## monoclinic Ca3AuSi3 (C2/m, #12), (010) facet
an ML model of the study of adsorption in HSE06 (starting from r2SCAN's structures) results
adsorption energy E_ads of CO calculated with the HSE06 hybrid functional: -1.18 eV

## monoclinic YTi6N7 (C2, #5), (010) facet
ML-r2SCAN results
meta-GGA (r2SCAN) adsorption energy for *H: -0.33 eV

## tetragonal Pt4Cu3Cr (I4/mmm, #139), (103) facet
an ML model of the study of adsorption in HSE06+D4 (starting from r2SCAN's structures) results
CO adsorption energy (HSE06+D4): -2.03 eV

## YPt2Zn2 (R-3m), (01-12) surface
ML-BEEF-vdW, on RPBE's structures results
O adsorption energy (BEEF-vdW): -1.13 eV

## rhombohedral AlVCr6Pd3C5 (R-3m, #166), (10-17) facet
ML-r2SCAN results
meta-GGA (r2SCAN) adsorption energy for *F: -1.42 eV

## scheelite-type AgIO4, (112) facet
an ML model of the study of adsorption in HSE06 (starting from r2SCAN's structures) results
adsorption energy E_ads of OH calculated with the HSE06 hybrid functional: 1.76 eV

## hexagonal TiVS2 (P6_3/mmc, #194), (10-12) facet
ML-RPBE results
OH adsorption energy (RPBE): -1.56 eV

## cubic Fe2IrGa (F-43m, #216), (311) facet
ML-RPBE results
DFT-RPBE adsorption energy E_ads of N: -0.30 eV